Estimated by a model fitted to DFT

ML-predicted HSE06 predicts that a complex of substitutional Zn on the Ti site and substitutional Zn on the Ti site at nearest-neighbour separation in anatase TiO2 (I41/amd) (remark: shallow levels aren't counted) has a ε(+2/+1) above the valence band maximum of 0.56 eV. surrogate HSE06 gives a complex of hafnium on the indium site and selenium replacing an oxygen atom in c-In2O3 (remark: shallow levels aren't counted) a transition level below conduction band (+3/+1) of 1.59 eV.